A fitted model's guesses for known or invented materials (not first-principles results):

## LaRhTe (F4̄3m)
ML-r2SCAN meta-GGA results
electron band mass: 0.28 m₀

## Cs₄Ba₂Sr₄Ge₃O₁₄ (R32)
ML-r2SCAN meta-GGA results
electron band mass: 0.4 m₀